amorphous HfO₂ with a crystalline PtTa metal gate by ML-r2SCAN meta-GGA (remark: a learned potential made the glass) → ideal work of separation with unrelaxed surfaces 3.58 J m⁻²
amorphous SiO₂ with a Ti₃Ag metal gate by ML-r2SCAN meta-GGA (remark: a learned potential made the glass) → ideal work of separation with unrelaxed surfaces 1.57 J m⁻²
amorphous ZrO₂ with a largely disordered Tl₃Ni metal gate, with 2 O/nm² at the interface by ML-r2SCAN meta-GGA (remark: a learned potential made the glass) → ideal work of separation with unrelaxed surfaces 1.29 J m⁻²
amorphous HfO₂ with a largely disordered CaPt metal gate by ML-r2SCAN meta-GGA (remark: a learned potential made the glass) → ideal work of separation with unrelaxed surfaces 3.34 J m⁻²
crystalline TaAlN2 on amorphous HfO2 with 7 O/nm² between them by ML-r2SCAN meta-GGA (remark: a learned potential made the glass) → ideal work of separation with unrelaxed surfaces 4.87 J m⁻²
amorphous Al₂O₃ with a crystalline MoTaC₂ metal gate by ML-r2SCAN meta-GGA (remark: a learned potential made the glass) → ideal work of separation with unrelaxed surfaces 1.16 J m⁻²
amorphous SiO₂ with an AlTi metal gate by ML-r2SCAN meta-GGA (remark: a learned potential made the glass) → ideal work of separation with unrelaxed surfaces 1.24 J m⁻²
amorphous ZrO₂ with a Ta₃Ti metal gate, with 7 O/nm² at the interface by ML-r2SCAN meta-GGA (remark: a learned potential made the glass) → ideal work of separation with unrelaxed surfaces 3.11 J m⁻²
amorphous Al₂O₃ with a Ni₃Y metal gate, with 7 O/nm² at the interface by ML-r2SCAN meta-GGA (remark: a learned potential made the glass) → ideal work of separation with unrelaxed surfaces 2.92 J m⁻²
amorphous ZrO₂ with a Sr₃Ru metal gate, with 2 O/nm² at the interface by ML-r2SCAN meta-GGA (remark: a learned potential made the glass) → ideal work of separation with unrelaxed surfaces 3.12 J m⁻²
amorphous ZrO₂ with a crystalline HfTiN₂ metal gate by ML-r2SCAN meta-GGA (remark: a learned potential made the glass) → ideal work of separation with unrelaxed surfaces 2.58 J m⁻²
BeTa on amorphous ZrO2 by ML-r2SCAN meta-GGA (remark: a learned potential made the glass) → ideal work of separation with unrelaxed surfaces 3.55 J m⁻²